Machine-learning estimates, not calculations

polar orthorhombic HfO2, Y_Hf-V_Hf complex by ML-estimated HSE06 (remark: shallow levels aren't counted) -> thermodynamic -3/-5 level above the valence band 2.18 eV